Estimates for ideal, clean interfaces

Calculations on a film of Pm3̄m HoRh (110) on P3̄m1 Ba₃MgNb₂O₉ (112̄0) with ML-estimated r2SCAN+rVV10 (remark: this method failed a lab check: work of separation) yield a work of separation of 1.8 J/m².

Calculations on a film of Pnma SrRuO₃ (010) on Cmc2₁ SrBi₂Ta₂O₉ (100) with ML-estimated r2SCAN+rVV10 (remark: this method failed a lab check: work of separation) yield a work of separation of 1.8 J/m².

With ML-estimated r2SCAN+rVV10, we obtain for SiC (112̄0) (4H structure) with a NiAl (110) overlayer (remark: this method failed its lab check) a work of separation of 2.4 J/m².

With ML-estimated r2SCAN+rVV10, we obtain for a film of Pm3̄m YPt₃ (111) on P3̄m1 CaI₂ (0001) (remark: this method failed a lab check: work of separation) a work of separation of 0.4 J/m².

With ML-estimated r2SCAN+rVV10, we obtain for a film of P3̄m1 Nd₂O₂S (0001) on Fm3̄m Li₂S (111) a work of separation of 1.3 J/m².

Calculations on K(110) on SnO(001) (litharge structure) with ML-estimated r2SCAN+rVV10 (remark: this method failed a lab check: a work of adhesion's change between two substrates) yield a work of separation of 0.3 J/m².

With ML-estimated r2SCAN+rVV10, we obtain for a film of Fm3̄m NdSe (100) on P4/nmm SmSF (001) (remark: this method failed a lab check: work of separation) a work of separation of 1.3 J/m².

Calculations on a film of P6₃mc Ru₇B₃ (101̄0) on R3̄m Y₂C (0001) with ML-estimated r2SCAN+rVV10 yield a work of separation of 3.6 J/m².

Calculations on Fm-3m HoS(100) on P63/mcm Ti5Si3(10-10) with ML-estimated r2SCAN+rVV10 yield a work of separation of 2.3 J/m².

Calculations on MgTiO₃ (0001) (ilmenite type) with a Ta (110) overlayer with ML-estimated r2SCAN+rVV10 (remark: this method failed a lab check: a work of adhesion's change between two substrates) yield a work of separation of 1.9 J/m².

Calculations on a film of Cmcm Nb₂B₃ (010) on P4₁32 Ta₃Al₂C (100) with ML-estimated r2SCAN+rVV10 yield a work of separation of 5.1 J/m².

With ML-estimated r2SCAN+rVV10, we obtain for Fm-3m Ag(111) on I4/mmm VNi3(112) a work of separation of 3 J/m².